ML-r²SCAN+rVV10 gives amorphous Ta80Ba20 oxide (remark: a learned potential made the glass) a gravimetric density of 7.2 g cm⁻³.
ML-r²SCAN+rVV10 predicts that a-Zn-La-Zr-O (cation ratio Zn:La:Zr = 53:37:10) (remark: a learned potential made the glass) has a gravimetric density of 5.9 g cm⁻³.
ML-r²SCAN+rVV10 gives a-Si-La-B-O (cation ratio Si:La:B = 57:32:11) (remark: a learned potential made the glass) a gravimetric density of 3.8 g cm⁻³.
ML-r²SCAN gives amorphous silicon-phosphorus (41 at.% Si and 59 at.% P) (remark: a learned potential made the glass) a gravimetric density of 3.0 g cm⁻³.
ML-r²SCAN+rVV10 gives amorphous Sb27Ge15Se58 (remark: a learned potential made the glass) a gravimetric density of 4.9 g cm⁻³.
ML-r²SCAN+rVV10 gives a-Hf₁₈.₆Si₁₅.₂O₆₂.₈N₃.₃ (remark: a learned potential made the glass) a gravimetric density of 6.2 g cm⁻³.
ML-r²SCAN+rVV10 predicts that a-Si₂₇.₇Al₁₃O₂₇.₉N₃₁.₄ (remark: a learned potential made the glass) has a gravimetric density of 2.9 g cm⁻³.
ML-r²SCAN+rVV10 predicts that a-Ti-La-Ba-O (cation ratio Ti:La:Ba = 41:36:23) (remark: a learned potential made the glass) has a gravimetric density of 5.2 g cm⁻³.
ML-r²SCAN+rVV10 gives amorphous germanium-antimony-tellurium (10 at.% Ge, 12 at.% Sb and 78 at.% Te) (remark: a learned potential made the glass) a gravimetric density of 5.7 g cm⁻³.
ML-r²SCAN+rVV10 predicts that amorphous antimony-phosphorus-tellurium (38 at.% Sb, 17 at.% P and 45 at.% Te) (remark: a learned potential made the glass) has a gravimetric density of 5.6 g cm⁻³.
ML-r²SCAN+rVV10 gives amorphous Hf-doped PbO (20 cation % Hf) (remark: a learned potential made the glass) a gravimetric density of 8.4 g cm⁻³.
ML-r²SCAN+rVV10 predicts that a-La-Ca-Ba-O (cation ratio La:Ca:Ba = 59:31:10) (remark: a learned potential made the glass) has a gravimetric density of 5.3 g cm⁻³.
ML-r²SCAN+rVV10 predicts that amorphous Pd53Si26Zn11Al10 oxide (remark: a learned potential made the glass) has a gravimetric density of 4.7 g cm⁻³.
ML-r²SCAN+rVV10 gives Hf–Ge–O glass (30.3 at.% Hf, 3 at.% Ge and 66.7 at.% O) (remark: a learned potential made the glass) a gravimetric density of 9.0 g cm⁻³.
ML-r²SCAN+rVV10 predicts that amorphous germanium-silicon-selenium (31 at.% Ge, 8 at.% Si and 61 at.% Se) (remark: a learned potential made the glass) has a gravimetric density of 4.2 g cm⁻³.
ML-r²SCAN+rVV10 gives amorphous Si57Zn27Zr16 oxide (remark: a learned potential made the glass) a gravimetric density of 3.4 g cm⁻³.
ML-r²SCAN+rVV10 gives amorphous Hf83P17 oxide (remark: a learned potential made the glass) a gravimetric density of 8.0 g cm⁻³.
ML-r²SCAN+rVV10 gives a-Al₂₉.₈Si₉.₄Ca₅.₃O₂₈.₈N₂₆.₆ (remark: a learned potential made the glass) a gravimetric density of 3.0 g cm⁻³.
ML-r²SCAN+rVV10 predicts that a-Ba-Ti-O (cation ratio Ba:Ti = 53:47) (remark: a learned potential made the glass) has a gravimetric density of 4.7 g cm⁻³.
ML-r²SCAN+rVV10 predicts that amorphous Hf8Se92 (remark: a learned potential made the glass) has a gravimetric density of 4.6 g cm⁻³.
ML-r²SCAN+rVV10 predicts that amorphous Sb63Se17Te11S9 (remark: a learned potential made the glass) has a gravimetric density of 5.7 g cm⁻³.
ML-r²SCAN+rVV10 predicts that amorphous Si-doped B₂O₃ (21 cation % Si) (remark: a learned potential made the glass) has a gravimetric density of 2.0 g cm⁻³.
ML-r²SCAN+rVV10 predicts that amorphous B47Zn29Al24 oxide (remark: a learned potential made the glass) has a gravimetric density of 3.2 g cm⁻³.
ML-r²SCAN+rVV10 predicts that amorphous Cu79Lu21 oxynitride with 16% N (remark: a learned potential made the glass) has a gravimetric density of 6.8 g cm⁻³.
ML-r²SCAN gives amorphous copper-titanium-molybdenum-boron alloy (31 at.% Cu, 28 at.% Ti, 8 at.% Mo and 33 at.% B) (remark: a learned potential made the glass) a gravimetric density of 6.5 g cm⁻³.
ML-r²SCAN+rVV10 predicts that a-Al₃₄.₃Si₅.₆B₃O₃₇.₁N₂₀ (remark: a learned potential made the glass) has a gravimetric density of 3.0 g cm⁻³.
ML-r²SCAN+rVV10 gives amorphous hafnium-niobium-selenium (74 at.% Hf, 6 at.% Nb and 20 at.% Se) (remark: a learned potential made the glass) a gravimetric density of 12.5 g cm⁻³.
ML-r²SCAN+rVV10 gives a-Al-Si-La-O (cation ratio Al:Si:La = 67:22:11) (remark: a learned potential made the glass) a gravimetric density of 3.4 g cm⁻³.
ML-r²SCAN gives amorphous Co43Fe20Si24B13 (remark: a learned potential made the glass) a gravimetric density of 7.1 g cm⁻³.
ML-r²SCAN+rVV10 gives a-Al-Ta-O (cation ratio Al:Ta = 70:30) (remark: a learned potential made the glass) a gravimetric density of 5.1 g cm⁻³.
ML-r²SCAN+rVV10 predicts that amorphous As10Si22Se68 (remark: a learned potential made the glass) has a gravimetric density of 3.6 g cm⁻³.
ML-r²SCAN+rVV10 gives a-Hf-Ba-Si-Zr-O (cation ratio Hf:Ba:Si:Zr = 68:25:4:3) (remark: a learned potential made the glass) a gravimetric density of 7.7 g cm⁻³.